Approximate values from a learned model for known or invented materials (not first-principles results).

Within ML-r²SCAN+rVV10 with HSE06 band edges, a tetragonal SnO2(110)/cubic Ca3SnO(100) heterostructure is found to have a conduction offset (film less substrate) of -1.4 eV.
an orthorhombic Sr3As4(010)/hexagonal WSe2(0001) heterostructure was studied in ML-r²SCAN+rVV10 with HSE06 band edges, where its conduction offset (film less substrate) equals 0.5 eV.
an InSe(0001) [P-6m2]/cubic BeSe(111)A heterostructure was studied in ML-r²SCAN+rVV10 with HSE06 band edges, where its conduction offset (film less substrate) equals -2.8 eV.
Within ML-r²SCAN+rVV10 with HSE06 band edges, a rhombohedral Ba3Nb2O8(01-12)/rock-salt LiF(100) heterostructure is found to have a conduction offset (film less substrate) of -3.1 eV.
an orthorhombic BaTiO3(010)/tetragonal Zn3P2(001) heterostructure was studied in ML-r²SCAN+rVV10 with HSE06 band edges, where its conduction offset (film less substrate) equals -1.0 eV.
P42/mnm GeO2(110) on Fm-3m CsF(100), fit 2 was studied in ML-r²SCAN+rVV10 with HSE06 band edges, where its conduction offset (film less substrate) equals -5.0 eV.
a cubic LiCl(100)/rhombohedral GeSb2Te4(0001) heterostructure was studied in ML-r²SCAN+rVV10 with HSE06 band edges, where its conduction offset (film less substrate) equals 4.4 eV.
Within ML-r²SCAN+rVV10 with HSE06 band edges, a cubic Ca3BiN(110)/cubic Bi4Si3O12(110) heterostructure is found to have a conduction offset (film less substrate) of -0.6 eV.